These calculated values have been blurred a little, so none is exact.

System: a Σ5 twist (100) grain boundary in Cu with its roomy atom taken out and its tight atom taken out; functional: approximate r2SCAN (VASP, on a learned potential's structure, coarse mesh); segregation energy per defect: -0.15 eV.
Turning to a Ru (213̄0) grain boundary with O at interstitial site 1 and C at interstitial site 2, the approximate r2SCAN (Ansatz, on a learned potential's structure, mesh ang: 32) segregation energy per defect amounts to -1.12 eV.
Turning to a Σ7(0001) twist GB in ruthenium containing interstitial oxygen at site 1 and substitutional sulfur at the expanded site, the approximate r2SCAN (VASP, on a learned potential's structure, coarse mesh) segregation energy per defect amounts to about -1.8 eV.
For a Σ13(510) Mo grain boundary with C substituted at the tight site, approximate r2SCAN meta-GGA gives the segregation energy per defect as about -1.86 eV.
Approximate r2SCAN (VASP, on a learned potential's structure, cutoff ev: 450, mesh ang: 32, semicore: True) | a (11-21) grain boundary in Ru with O in hole 3 | segregation energy per defect | -0.80 eV
Entry for a Σ5(210) grain boundary in Ir with O in hole 2 and F for its roomy atom and B for its tight atom, in a 2-fold cell: approximate LDA (Quantum ESPRESSO, on a learned potential's structure) segregation energy per defect = -1.0 eV.
The segregation energy per defect obtained with approximate HSE06 (Ansatz, on a learned potential's structure, coarse mesh) for a Σ = 7 (123) CSL boundary in copper (cell multiplied by 2) with S inserted at interstitial position 3 and C in place of the tightly packed Cu atom is about -0.42 eV.
The approximate r2SCAN (VASP, on a learned potential's structure, cutoff ev: 450, mesh ang: 32, semicore: True) value of the segregation energy per defect for the Ru (202̄1) grain boundary with O at interstitial site 2 is -1.1 eV.
What does approximate r2SCAN (Ansatz, relaxing) give for the segregation energy per defect of a Σ = 13 (510) copper grain boundary with C inserted in cavity 1 and a second C in place of the loosely packed Cu atom? about -1.0 eV.
Property: segregation energy per defect; system: a Σ11(113) grain boundary in Cu with substitutional S at the loose site in a 3-fold supercell; approximate LDA (Quantum ESPRESSO, on a learned potential's structure, mesh ang: 38) value: about -0.42 eV.
For the O-doped Rh Σ7(123) grain boundary (interstitial site 2), approximate r2SCAN (Ansatz, on a learned potential's structure, grain ang: 14, mesh ang: 32, relaxed ang: 10) gives the segregation energy per defect as -0.7 eV.
System: a Σ5(210) grain boundary in iridium with boron segregated to interstitial site 1; functional: approximate r2SCAN meta-GGA; segregation energy per defect: about -1.9 eV.
The approximate r2SCAN (VASP, on a learned potential's structure, coarse mesh) segregation energy per defect for a Σ9(221) grain boundary in Cu with C in hole 2 and C in hole 3 and C for its roomy atom is about -1.25 eV.
For a system consisting of the H-doped Co Σ11(113) GB (interstitial site 1), the approximate LDA (VASP, mesh ang: 32) segregation energy per defect is 0.07 eV.
Based on approximate r2SCAN (Ansatz, on a learned potential's structure, mesh ang: 32), the segregation energy per defect for a Σ = 13 (510) CSL boundary in copper (second configuration) whose tight site is occupied by a substitutional carbon impurity is estimated at about -0.71 eV.
Evaluating the segregation energy per defect for Ir Σ3(111) with substitutional S at one expanded GB site in a cell of 3 times the boundary area with approximate LDA (Quantum ESPRESSO, on a learned potential's structure, mesh ang: 32) gives 0.33 eV.
The table lists the approximate r2SCAN (VASP, on a learned potential's structure, coarse mesh) segregation energy per defect for a Σ17(223) grain boundary in Cu with S for its roomy atom, in a 2-fold cell as -0.68 eV.
